amorphous Zr68Ti32 oxide was studied in ML-DFT (r2SCAN) (remark: a learned potential made the glass), where its ε<sub>s</sub> equals 25.5.

Within ML-DFT (r2SCAN), glassy AlSrSiO<sub>x</sub> (Al:Sr:Si = 58:36:6) (remark: a learned potential made the glass) is found to have an ε<sub>s</sub> of 9.6.

glassy ZnGaInSnO<sub>x</sub> (Zn:Ga:In:Sn = 76:11:7:6) was studied in ML-DFT (r2SCAN) (remark: a learned potential made the glass), where its ε<sub>s</sub> equals 13.0.

a-Ti0.64Al0.36O1.82 was studied in ML-DFT (r2SCAN) (remark: a learned potential made the glass), where its ε<sub>s</sub> equals 20.9.

Within ML-DFT (r2SCAN), glassy TaHfZnNbO<sub>x</sub> (Ta:Hf:Zn:Nb = 59:25:9:7) (remark: a learned potential made the glass) is found to have an ε<sub>s</sub> of 18.6.

glassy Mg-Si-O-N (cation ratio Mg:Si = 67:33, N/(N+O) = 0.53) was studied in ML-DFT (r2SCAN) (remark: a learned potential made the glass), where its ε<sub>s</sub> equals 10.1.

glassy Ga-Ta-O-N (cation ratio Ga:Ta = 95:5, N/(N+O) = 0.42) was studied in ML-DFT (r2SCAN) (remark: a learned potential made the glass), where its ε<sub>s</sub> equals 13.3.

Within ML-DFT (r2SCAN), glassy ZrZnBO<sub>x</sub> (Zr:Zn:B = 54:27:19) (remark: a learned potential made the glass) is found to have an ε<sub>s</sub> of 18.0.

glassy Si-Al-O-N (cation ratio Si:Al = 52:48, N/(N+O) = 0.06) was studied in ML-DFT (r2SCAN) (remark: a learned potential made the glass), where its ε<sub>s</sub> equals 5.96.

amorphous Hf88Si12 oxynitride with 48% N was studied in ML-DFT (r2SCAN) (remark: a learned potential made the glass), where its ε<sub>s</sub> equals 22.4.

Within ML-DFT (r2SCAN), amorphous Mg56Si44 oxynitride with 64% N (remark: a learned potential made the glass) is found to have an ε<sub>s</sub> of 10.1.

Within ML-DFT (r2SCAN), glassy In–Ge–Se–S (7 at.% In, 38 at.% Ge, 23 at.% Se and 32 at.% S) (remark: a learned potential made the glass) is found to have an ε<sub>s</sub> of 17.2.

Within ML-DFT (r2SCAN), amorphous Si33Pd19H17Nb31 at 2.176 g/cm³ (remark: a learned potential made the glass) is found to have an ε<sub>s</sub> of 17.2.

Within ML-DFT (r2SCAN), glassy Si–Te–Se (58 at.% Si, 23 at.% Te and 19 at.% Se) (remark: a learned potential made the glass) is found to have an ε<sub>s</sub> of 10.8.

Within ML-DFT (r2SCAN), amorphous Mo90Zr10 oxynitride with 33% N (remark: a learned potential made the glass) is found to have an ε<sub>s</sub> of 20.7.

amorphous Si79Fe21 oxynitride with 50% N was studied in ML-DFT (r2SCAN) (remark: a learned potential made the glass), where its ε<sub>s</sub> equals 7.7.

Within ML-DFT (r2SCAN), glassy TeGePbO<sub>x</sub> (Te:Ge:Pb = 51:31:18) (remark: a learned potential made the glass) is found to have an ε<sub>s</sub> of 16.8.

Within ML-DFT (r2SCAN), glassy BCaO<sub>x</sub> (B:Ca = 59:41) (remark: a learned potential made the glass) is found to have an ε<sub>s</sub> of 8.2.

Within ML-DFT (r2SCAN), glassy ZrLaSiO<sub>x</sub> (Zr:La:Si = 43:38:19) (remark: a learned potential made the glass) is found to have an ε<sub>s</sub> of 20.2.

Within ML-DFT (r2SCAN), glassy HfZnO<sub>x</sub> (Hf:Zn = 60:40) (remark: a learned potential made the glass) is found to have an ε<sub>s</sub> of 17.7.

amorphous Ge16Sn7S53Se24 was studied in ML-DFT (r2SCAN) (remark: a learned potential made the glass), where its ε<sub>s</sub> equals 7.08.

Within ML-DFT (r2SCAN), glassy indium gallium zinc oxide (In<sub>0.44</sub>Ga<sub>0.32</sub>Zn<sub>0.24</sub>O<sub>1.38</sub>) (remark: a learned potential made the glass) is found to have an ε<sub>s</sub> of 14.1.

Within ML-DFT (r2SCAN), amorphous Ag52Zn23Mg15Ga10 oxide (remark: a learned potential made the glass) is found to have an ε<sub>s</sub> of 14.1.

Within ML-DFT (r2SCAN), a-Al–Fe (68 at.% Al and 32 at.% Fe, 2.550 g/cm3) (remark: a learned potential made the glass) is found to have an ε<sub>s</sub> of 16.5.

Within ML-DFT (r2SCAN), glassy B-Hf-K-O-N (cation ratio B:Hf:K = 37:32:31, N/(N+O) = 0.49) (remark: a learned potential made the glass) is found to have an ε<sub>s</sub> of 11.0.

glassy Si-Sr-Al-O-N (cation ratio Si:Sr:Al = 69:20:11, N/(N+O) = 0.7) was studied in ML-DFT (r2SCAN) (remark: a learned potential made the glass), where its ε<sub>s</sub> equals 9.6.

glassy SiGaO<sub>x</sub> (Si:Ga = 59:41) was studied in ML-DFT (r2SCAN) (remark: a learned potential made the glass), where its ε<sub>s</sub> equals 5.87.

Within ML-DFT (r2SCAN), glassy Si-Al-O-N (cation ratio Si:Al = 93:7, N/(N+O) = 0.28) (remark: a learned potential made the glass) is found to have an ε<sub>s</sub> of 5.24.

glassy zinc gallium indium oxide (Zn<sub>0.55</sub>Ga<sub>0.27</sub>In<sub>0.18</sub>O<sub>1.225</sub>) was studied in ML-DFT (r2SCAN) (remark: a learned potential made the glass), where its ε<sub>s</sub> equals 13.0.

glassy LaSiAlO<sub>x</sub> (La:Si:Al = 55:39:6) was studied in ML-DFT (r2SCAN) (remark: a learned potential made the glass), where its ε<sub>s</sub> equals 15.6.

glassy ZrTaTiO<sub>x</sub> (Zr:Ta:Ti = 59:21:20) was studied in ML-DFT (r2SCAN) (remark: a learned potential made the glass), where its ε<sub>s</sub> equals 23.6.

Within ML-DFT (r2SCAN), amorphous Si71Sr17Fe12 oxynitride with 42% N (remark: a learned potential made the glass) is found to have an ε<sub>s</sub> of 8.6.